Estimates from a network trained on simulations for materials that may not exist.

## cubic Ga3MnBa in Pm-3m
ML-r²SCAN results
reflectivity (650 nm): 49 %

## trigonal Li2Pt8Y in P3_1
ML-r²SCAN results
reflectivity (650 nm): 64 %

## trigonal Mn2EuTe8 in P-3m1
ML-r²SCAN+rVV10 results
reflectivity (650 nm): 53 %

## orthorhombic Ti5Ge in Cmmm
ML-r²SCAN results
reflectivity (650 nm): 54 %

## orthorhombic Bi3Li4 in Pmn2_1
ML-r²SCAN results
reflectivity (650 nm): 58 %

## tetragonal TbNb2Si2 in P4/mbm
ML-r²SCAN results
reflectivity (650 nm): 51 %

## orthorhombic Y6TePt2Se3 in Immm
ML-r²SCAN+rVV10 results
reflectivity (650 nm): 24 %

## monoclinic PtBe4Sb in C2/c
ML-r²SCAN results
reflectivity (650 nm): 48 %

## V4FePd3 in Pmmm
ML-r²SCAN results
reflectivity (650 nm): 60 %

## hexagonal Ru3Ni2La in P6/mmm
ML-r²SCAN results
reflectivity (650 nm): 69 %

## trigonal Cu5Rh4Mn in P-31m
ML-r²SCAN results
reflectivity (650 nm): 64 %

## orthorhombic Zn3In2 in Fdd2
ML-r²SCAN results
reflectivity (650 nm): 85 %

## Fe2B2Ir2RuPt in P-3m1
ML-r²SCAN results
reflectivity (650 nm): 59 %

## rhombohedral Pd9Ag2Mg in R-3m
ML-r²SCAN results
reflectivity (650 nm): 66 %

## tetragonal Co14Zn2P9 in I422
ML-r²SCAN results
reflectivity (650 nm): 53 %

## Er2Ti3Ge4 in P41212
ML-r²SCAN results
reflectivity (650 nm): 47 %

## orthorhombic Al2CrSn3 in Cmmm
ML-r²SCAN results
reflectivity (650 nm): 65 %

## tetragonal Al2CaLi4 in I4/mmm
ML-r²SCAN results
reflectivity (650 nm): 67 %

## monoclinic Bi2CaLaS4 in P2/m
ML-r²SCAN results
reflectivity (650 nm): 25 %

## triclinic Rh3Ru9Sn2Ga10 in P-1
ML-r²SCAN results
reflectivity (650 nm): 47 %

## orthorhombic AlIn3Ti2 in Fmmm
ML-r²SCAN results
reflectivity (650 nm): 52 %

## cubic Rh5Y in P4_332
ML-r²SCAN results
reflectivity (650 nm): 73 %

## tetragonal AlCoPt4 in P4/mmm
ML-r²SCAN results
reflectivity (650 nm): 67 %

## orthorhombic Zn6Mg2Y in Pnma
ML-r²SCAN results
reflectivity (650 nm): 68 %

## tetragonal In3CuPt4Ba2 in P-4m2
ML-r²SCAN results
reflectivity (650 nm): 58 %

## orthorhombic Au4Rh8Sn3Zr3Mg6 in Pmm2
ML-r²SCAN results
reflectivity (650 nm): 53 %

## Sc3Au4 in R-3
ML-r²SCAN results
reflectivity (650 nm): 56 %

## cubic Ge3PdN in Pm-3m
ML-r²SCAN results
reflectivity (650 nm): 62 %

## tetragonal Pd2MnNb in P4/mmm
ML-r²SCAN results
reflectivity (650 nm): 60 %

## tetragonal Pt4MgSr2As3 in P-4m2
ML-r²SCAN results
reflectivity (650 nm): 48 %

## tetragonal Sn3Pt4NiCa2 in P-4m2
ML-r²SCAN results
reflectivity (650 nm): 61 %

## cubic Cu4RuTa in F-43m
ML-r²SCAN results
reflectivity (650 nm): 58 %